These calculated values have been blurred a little, so none is exact

crystal & symmetry & case & method & E$_{bind}$ ((Sc$_{Hf}$-Ti$_{Hf}$)$^{2-}$ formed from Sc$_{Hf}^{-}$ + Ti$_{Hf}^{-}$, energy released on pairing) [eV] \\
\hline
polar orthorhombic hafnium dioxide & Pca2$_1$, orthorhombic & defect pair of a titanium dopant on a hafnium site and a scandium dopant on a hafnium site & approximate DFT-HSE06 & 0.32 \\